# Values estimated by a neural network (not calculations)

When the neutral B vacancy (V_B) in MoThB₄ in Cmmm (B-rich chemical potentials) is calculated with ML-r²SCAN, the formation energy E_f is 2.51 eV.
We ran ML-r²SCAN on the neutral Ga vacancy (V_Ga) in GaY₃C in Cmcm (Ga-rich chemical potentials) and found that its formation energy E_f is 2.25 eV.